Zr2Pd4Cd [C2/m]; ML-DFT (r2SCAN); lowest plasma frequency 3.09 eV
a-Ti23.7Ga6.8Ta3.4O66.1; ML-r2SCAN+rVV10 (remark: a learned potential made the glass); mean bond length 1.935 Å
Ag5Al4 [Immm, #71]; ML-DFT (r2SCAN); highest plasma frequency 6.86 eV
PdTi9Al2 [P4/mmm, #123]; ML-DFT (r2SCAN); plasmonic quality −ε1/ε2 at 633 nm 0.23